Properties predicted by machine learning for real and hypothetical materials (not calculations).

According to ML-r2SCAN meta-GGA, Al2 Ba5 Ge2 N8 (Pbcn) has a mean electron effective mass of 0.78 electron masses. According to ML-r²SCAN with HSE06 band edges, YGe/InGaAs₂(001) (remark: this method failed a lab check) has an electron barrier of -0.32 eV. According to ML-r²SCAN+rVV10, C₁₉H₁₃ClN₂O₂ (P1̄) (remark: without LO-TO splitting) has a highest zone-center phonon frequency of 3131 cm⁻¹. According to ML-r2SCAN meta-GGA, In19 Mg7 Rh2 S6 (Cm) has a predicted band gap of 0.00 eV. According to ML-r2SCAN meta-GGA, Eu/AlGaN₂(101̄0) has an interface energy of -0.15 J/m². At the ML-r2SCAN meta-GGA level, Mn1 Pd2 Zn3 (Imm2) shows a plasma frequency of 4.53 eV. At the ML-r²SCAN+rVV10 level, the bixbyite-type Sc₂O₃(110)–TiN(001) interface (remark: this method failed a lab check) shows a work of separation of 1.30 J/m². At the ML-r²SCAN+rVV10 with HSE06 band edges level, Al_Zn in sphalerite ZnTe (growth conditions giving the lowest defect formation energy) (remark: further charges may be stable) shows a formation energy with Fermi level in mid gap of 0.32 eV.